Approximate values from a learned model for real and hypothetical materials:

Hf2Ga on ZnS(001) by ML-r2SCAN with HSE06 band edges (remark: this method failed a lab check) -> electron barrier 1.0 eV
ScSn₂/ZnO(0001̄) by ML-r2SCAN with HSE06 band edges (remark: this method failed a lab check) -> electron barrier 0.2 eV
PdCu₃/AlGaAs₂(001) by ML-r2SCAN with HSE06 band edges (remark: this method failed a lab check) -> electron barrier 1.0 eV
YZn3 on ZnSe(001) by ML-r2SCAN with HSE06 band edges (remark: this method failed a lab check) -> electron barrier 0.6 eV
HfNi₂Ga/AlGaAs₂(110) by ML-r2SCAN with HSE06 band edges (remark: this method failed a lab check) -> electron barrier 0.8 eV
WGe₂/InGaAs₂(110) by ML-r2SCAN with HSE06 band edges (remark: this method failed a lab check) -> electron barrier -0.1 eV
HfRh/ZnO(0001̄) by ML-r2SCAN with HSE06 band edges (remark: this method failed a lab check) -> electron barrier 0.0 eV
YGa₆/ZnO(101̄0) by ML-r2SCAN with HSE06 band edges (remark: this method failed a lab check) -> electron barrier -0.3 eV
MgIn/4H-SiC(0001̄) by ML-r2SCAN with HSE06 band edges (remark: this method failed a lab check) -> electron barrier 2.0 eV
Nb₃Pt/4H-SiC(0001̄) by ML-r2SCAN with HSE06 band edges (remark: this method failed a lab check) -> electron barrier 1.1 eV
NbCrN/AlN(0001̄) by ML-r2SCAN with HSE06 band edges (remark: this method failed a lab check) -> electron barrier 2.4 eV
ZrOs/AlGaAs₂(110) by ML-r2SCAN with HSE06 band edges (remark: this method failed a lab check) -> electron barrier 0.7 eV
Yb on AlN(10-10) by ML-r2SCAN with HSE06 band edges (remark: this method failed a lab check) -> electron barrier 2.5 eV
Nb₃Os/ZnS(110) by ML-r2SCAN with HSE06 band edges (remark: this method failed a lab check) -> electron barrier 1.1 eV
W₂B/GaAs(110) by ML-r2SCAN with HSE06 band edges (remark: this method failed a lab check) -> electron barrier 0.4 eV
Nb₃In/AlN(0001̄) by ML-r2SCAN with HSE06 band edges (remark: this method failed a lab check) -> electron barrier 1.9 eV